1. Ti2CN in P4/mmm: ML-DFT (r2SCAN) (remark: without LO-TO splitting) highest phonon wavenumber at q = 0 (without LO–TO splitting) 656 1/cm
2. triclinic Al2GeO5 in P-1, #2: ML-hybrid DFT (HSE06) E_f -2.6 eV/atom
3. W (100) [Im-3m] deposited on Ca2Ge (001) [Pnma]: ML-r2SCAN+rVV10 with HSE06 band edges (remark: this method failed a lab check) n-type barrier height 0.5 eV
4. In (001)/WSSe monolayer (S side down) junction: ML-r2SCAN+rVV10 unrelaxed work of adhesion 0.4 J/m^2
5. rhombohedral Cs2LiAlH6 in R-3m, #166, native aluminum interstitial: ML-hybrid DFT (HSE06) (remark: further charges may be stable) (+/0) CTL above the VBM 3.0 eV
6. YAuF6 in C2/m: ML-DFT (r2SCAN) m_e* 5 m₀
7. β-AlGaO3/β-Al0.5In0.5GaO3 on β-Al0.5In0.5GaO3(010): an ML model of a dielectric-dependent hybrid with spin–orbit coupling (remark: this method failed a lab check) valence band lineup (β-AlGaO3 measured from β-Al0.5In0.5GaO3) -0.2 eV
8. Fe3Ta deposited on amorphous SiO2: ML-DFT (r2SCAN) (remark: a learned potential made the glass) unrelaxed W_sep 1.9 J/m^2